* Co (cobalt metal) (Fm-3m), dilute Ru dopant: ML-r²SCAN dissolution energy from the elemental solute 0.75 eV
* Be15NiO16 (P1): ML-r²SCAN valence-band hole effective mass 15.7 m0
* Sn3GeO5 (P21), point defect As_Ge: an ML model of the study of a defect (r2SCAN, against HSE06's band edges) (remark: further charges may be stable) defect formation energy E_f (EF at midgap, most favorable chemical potentials) 1.16 eV
* melt-quenched amorphous SiO2–MgO–SrO (68 mol% SiO2, 23 mol% MgO, 9 mol% SrO): ML-r²SCAN (remark: a learned potential made the glass) energy of formation -2.96 eV/atom
* Ag2MoSe4 (P-42m): ML-r2SCAN+rVV10 G 10.1 GPa
* Na3CeBr7 (Cm): ML-r²SCAN E_f -1.76 eV/atom
* hexagonal Re(0001)/hexagonal ZnO(0001)B, coincidence cell 2: ML-r2SCAN+rVV10 (remark: this method failed a lab check) work per unit area to separate the interface into two free surfaces 2.75 J m⁻²
* amorphous Al39Si28La17Ta16 oxide: ML-HSE06 (remark: a learned potential made the glass) predicted bandgap energy with band tails included 5.36 eV
* SrTiO3/YInO3 heterostructure, pseudomorphic on Sr0.5Pb0.5SnO3(001): an ML model of a dielectric-dependent hybrid with spin–orbit coupling (remark: this method failed a lab check) conduction band lineup (YInO3 measured from SrTiO3) 1.21 eV
* amorphous SiO2–Mo3Ga interface: ML-r²SCAN (remark: a learned potential made the glass; this method failed a lab check) effective work function 4.19 eV
* NiCo2O6 (Cmce): ML-r2SCAN+U G 49 GPa
* GaNbO4 (gallium orthoniobate) (Cmmm), (100) surface: ML-r²SCAN ionization potential (IP) 7.77 eV
* Sr2MnScO6 (Fm-3m): ML-r2SCAN+U G 93 GPa
* ZnHfF6 (R-3): ML-r²SCAN clamped-ion dielectric permittivity ε(∞) 2.21
* KTe2 (I41/a): ML-HSE06 clamped-ion dielectric permittivity ε(∞) 8.6
* WIr2Ge3 (Pmc21): ML-r²SCAN predicted band gap 0.00 eV
* melt-quenched amorphous Se51Te37Ge7Cu5: ML-r2SCAN+rVV10 (remark: a learned potential made the glass) formation energy E_f 0.02 eV/atom
* Hg2CdZn2Te5 (I-4m2), (1110) surface: an ML model of the study of adsorption in HSE06 (starting from r2SCAN+rVV10's structures) ΔE_S* (HSE06) 0.67 eV
* BaPd3Ge2 (P6/mmm): ML-r²SCAN predicted band gap 0.00 eV
* In2ErBi (P42/mmc), (101) surface: ML-LDA specific surface energy 0.77 J m⁻²
* Sr2LaNbO6 (P21/c), point defect Va_Nb^{0}, in the niobium-rich limit: ML-r²SCAN E_form 15.99 eV
* SrY4S5 (C2/m): ML-r2SCAN+rVV10 G 50 GPa
* ordered MgTe0.2Se0.8 (I4/mmm), tellurium–selenium anti-site defect pair, charge: 0: ML-r²SCAN defect formation energy E_form of a closely spaced antisite pair -0.04 eV
* ScCrCd4Ga2 (P4/mmm): ML-r²SCAN bare plasma frequency ωpl 3.95 eV
* amorphous Nd54Si39Mg7 oxynitride with 16% N: an ML model of a learned potential mass density 4.97 g/cc
* Ba2NiAu (Pmmn): ML-r²SCAN B0 24.3 GPa
* Ni(111) in contact with TaSi2(11−21) (C40 structure): ML-r2SCAN+rVV10 (remark: this method failed a lab check) reversible work per unit area to separate the interface into two free surfaces 4.44 J m⁻²
* Zr4BeB3N2 (R3m): ML-r²SCAN electron-phonon resistivity at 300 K 19.4 μΩ·cm
* La4AuIn (P21/m): ML-r²SCAN predicted band gap 0.00 eV
* melt-quenched amorphous Si0.76Y0.24O0.79N0.73: ML-r2SCAN with HSE06's shift (remark: a learned potential made the glass; this method failed a lab check) predicted optical band gap Eg from the Tauc plot 4.72 eV
* In0.375Ga0.625As0.8125Sb0.1875/AlAs1−xSbx (x = 0.4375) heterostructure, pseudomorphic on InP(001): ML-HSE06 with spin–orbit coupling (remark: this method failed a lab check) conduction band lineup (AlAs0.5625Sb0.4375 measured from In0.375Ga0.625As0.8125Sb0.1875) 0.76 eV
* P6/mmm YSi2(10-10) on Pnma YCrO3(100): ML-r2SCAN+rVV10 (remark: this method failed a lab check) work per unit area to separate the interface into two free surfaces 1.57 J m⁻²